Surrogate-model predictions

ML-HSE06 hybrid DFT predicts that an In atom occupying a Hf lattice site next to a La atom occupying a Hf lattice site in monoclinic HfO2 has a pair binding energy (energy cost of separating the pair) for In_Hf^{+} + La_Hf^{0} ⇌ (In_Hf–La_Hf)^{+} of 1.25 eV.
surrogate HSE06 hybrid DFT predicts that the Ga self-interstitial next to the O self-interstitial in beta-Ga2O3 has a pair binding energy (energy cost of separating the pair) for neutral defects of 4.15 eV.
estimated HSE06 hybrid DFT predicts that a Ga atom occupying a Si lattice site next to a Te atom occupying a Si lattice site in 4H-SiC [P63mc] has a pair binding energy (energy cost of separating the pair) for Ga_Si^{-} + Te_Si^{2+} ⇌ (Ga_Si–Te_Si)^{+} of 0.9 eV.
ML-HSE06 hybrid DFT gives a substitutional I impurity next to a substitutional N impurity in Si a pair binding energy (energy cost of separating the pair) for I_Si^{2+} + N_Si^{0} ⇌ (I_Si–N_Si)^{2+} of 2.77 eV.
estimated HSE06 hybrid DFT predicts that interstitial Cr next to the O self-interstitial in α-Al2O3 has a pair binding energy (energy cost of separating the pair) for Fermi level at the valence band maximum of -0.83 eV.